Estimates from a network trained on simulations (not first-principles results):

Compound & Space group & Functional & Result \\
\hline
ThBeSi & P6$_3$/mmc, No. 194 & ML-r2SCAN & mean linear thermal expansion at 300 K 7.7 ppm/K \\
PrGeSb & Cmcm & ML-r2SCAN+rVV10, quasi-harmonic to first order & mean linear thermal expansion at 300 K by r2SCAN 12.3 10⁻⁶/K \\
ScAu$_5$ & C2/m, No. 12 & ML-r2SCAN+rVV10, quasi-harmonic to first order & mean linear thermal expansion at 300 K by r2SCAN 15.2 10⁻⁶/K \\
MgAu$_3$N$_5$ & Imm2, No. 44 & ML-r2SCAN, quasi-harmonic to first order & mean linear thermal expansion at 300 K by r2SCAN 8.4 10⁻⁶/K \\
Ti$_3$V$_3$Ge$_5$ & C2/m, No. 12 & ML-r2SCAN & mean linear thermal expansion at 300 K 9.4 ppm/K \\
Ti$_4$CuAlC$_2$ & P$\bar{6}$m2, No. 187 & ML-r2SCAN, quasi-harmonic to first order & mean linear thermal expansion at 300 K by r2SCAN 7.9 10⁻⁶/K \\
TaNbSi2N6 & C2/c & ML-r2SCAN & mean linear thermal expansion at 300 K 3.6 ppm/K \\
Ta6Nb5V2In2 & P21/m & ML-r2SCAN & mean linear thermal expansion at 300 K 7.4 ppm/K \\
Cd1 Na1 P1 Pt5 & #139 & ML-r2SCAN & mean linear thermal expansion at 300 K 11.9 ppm/K \\
Sc$_2$Pd$_3$ & Cmce, No. 64 & ML-r2SCAN, quasi-harmonic to first order & mean linear thermal expansion at 300 K by r2SCAN 12.6 10⁻⁶/K \\
Mg2Zr3SiSn3Ru7 & Pmmn & ML-r2SCAN & mean linear thermal expansion at 300 K 8.2 ppm/K \\
NiIn$_4$C$_2$ & P2$_1$, No. 4 & ML-r2SCAN, quasi-harmonic to first order & mean linear thermal expansion at 300 K by r2SCAN 13.4 10⁻⁶/K \\
MgZnCr2GeSe6 & Pm & ML-r2SCAN+rVV10, quasi-harmonic to first order & mean linear thermal expansion at 300 K by r2SCAN 9.3 10⁻⁶/K \\
MgCu$_6$Zn$_5$ & P$\bar{3}$m1, No. 164 & ML-r2SCAN, quasi-harmonic to first order & mean linear thermal expansion at 300 K by r2SCAN 19.7 10⁻⁶/K \\
MgGe$_2$Br$_6$ & Pa$\bar{3}$, No. 205 & ML-r2SCAN, quasi-harmonic to first order & mean linear thermal expansion at 300 K by r2SCAN 28.8 10⁻⁶/K \\
Hg2Ti2As2OF2 & I4/mmm & ML-r2SCAN & mean linear thermal expansion at 300 K 14.7 ppm/K \\
InSbO$_4$ & Ama2, No. 40 & ML-r2SCAN, quasi-harmonic to first order & mean linear thermal expansion at 300 K by r2SCAN 4.4 10⁻⁶/K \\
HfMoO & P4/nmm, No. 129 & ML-r2SCAN+rVV10 & mean linear thermal expansion at 300 K 6.4 ppm/K \\
Si$_3$IrPt$_{11}$ & Cmmm, No. 65 & ML-r2SCAN, quasi-harmonic to first order & mean linear thermal expansion at 300 K by r2SCAN 8.7 10⁻⁶/K \\
MnMoTeO$_6$ & P2$_1$2$_1$2, No. 18 & ML-r2SCAN+rVV10, quasi-harmonic to first order & mean linear thermal expansion at 300 K by r2SCAN 12.6 10⁻⁶/K \\
MgPdAgIn & F$\bar{4}$3m, No. 216 & ML-r2SCAN, quasi-harmonic to first order & mean linear thermal expansion at 300 K by r2SCAN 19.3 10⁻⁶/K \\
CuGaAl$_2$O$_5$ & P$\bar{1}$, No. 2 & ML-r2SCAN & mean linear thermal expansion at 300 K 6.3 ppm/K \\
Mg$_8$Rh$_4$Ni & Fd$\bar{3}$m, No. 227 & ML-r2SCAN & mean linear thermal expansion at 300 K 11.7 ppm/K \\
Ca$_5$Ga$_2$Sb & I4/mcm, No. 140 & ML-r2SCAN, quasi-harmonic to first order & mean linear thermal expansion at 300 K by r2SCAN 17.6 10⁻⁶/K \\
HfTe$_2$ & P$\bar{3}$m1, No. 164 & ML-r2SCAN+rVV10 & mean linear thermal expansion at 300 K 14.6 ppm/K \\
Si$_2$H$_{10}$C$_4$O & P2$_1$2$_1$2$_1$, No. 19 & ML-r2SCAN+U & mean linear thermal expansion at 300 K 25.9 ppm/K \\
Hf$_5$Ni$_2$BC$_3$ & P6$_3$/mcm, No. 193 & ML-r2SCAN & mean linear thermal expansion at 300 K 6.9 ppm/K \\
Mg2Sn2As3N & C2 & ML-r2SCAN & mean linear thermal expansion at 300 K 5.4 ppm/K \\
HfNiOsAl & F$\bar{4}$3m, No. 216 & ML-r2SCAN, quasi-harmonic to first order & mean linear thermal expansion at 300 K by r2SCAN 8.3 10⁻⁶/K \\
Sr$_2$In$_5$NiAg$_3$Pd$_6$ & P4/mmm, No. 123 & ML-r2SCAN & mean linear thermal expansion at 300 K 16.9 ppm/K \\
MoFeC & Fdd2, No. 43 & ML-r2SCAN & mean linear thermal expansion at 300 K 6.6 ppm/K \\
FAl & Pm-3m & ML-r2SCAN, quasi-harmonic to first order & mean linear thermal expansion at 300 K by r2SCAN 25.2 10⁻⁶/K \\